{"formula": "orthorhombic Fe₆OF₁₁", "sg": "Amm2, No. 38", "xc": "ML-r²SCAN+U and HSE06", "static dielectric constant ε_0": 8.1}
{"formula": "cubic ZrHfSrBaO₆", "sg": "Pm-3m, No. 221", "xc": "ML-r²SCAN", "static dielectric constant ε_0": 61.1}
{"formula": "monoclinic SnGaCuO₄", "sg": "C2/c, No. 15", "xc": "ML-r²SCANh", "static dielectric constant ε_0": 10.2}
{"formula": "rhombohedral MnP₂Se₆", "sg": "R3, No. 146", "xc": "ML-r²SCAN and r²SCAN+rVV10", "static dielectric constant ε_0": 16.0}
{"formula": "orthorhombic gallium(III) sulfide", "sg": "C222₁, No. 20", "xc": "ML-r²SCAN and r²SCAN+rVV10", "static dielectric constant ε_0": 8.8}
{"formula": "Li3CeY2S6", "sg": "C2/m", "xc": "ML-HSEsol", "static dielectric constant ε_0": 17.8}
{"formula": "rhombohedral MoCa₃O₆", "sg": "R-3, No. 148", "xc": "ML-r²SCANh", "static dielectric constant ε_0": 14.5}
{"formula": "rhombohedral Mo₇NiSrF₂₅", "sg": "R-3c, No. 167", "xc": "ML-r²SCAN+U and HSE06", "static dielectric constant ε_0": 5.31}